Surrogate-model predictions

- orthorhombic perovskite sodium magnesium fluoride (010) deposited on rhombohedral barium hexafluorostannate (10$\bar{1}$0): surrogate r²SCAN+rVV10 W<sub>sep</sub> 0.6 J/m^2
- Pm-3m NdCd(111) on P3121 AlPO4(0001): surrogate r²SCAN+rVV10 (remark: this method failed a lab check: work of separation) W<sub>sep</sub> 2.18 J/m^2
- Hf<sub>3</sub>Te<sub>2</sub>(001)/Au(111) interface: surrogate r²SCAN+rVV10 W<sub>sep</sub> 0.79 J/m^2
- Pm-3m NbO(100) on F-43m TaRuSb(110): surrogate r²SCAN+rVV10 (remark: this method failed a lab check: work of separation) W<sub>sep</sub> 3.26 J/m^2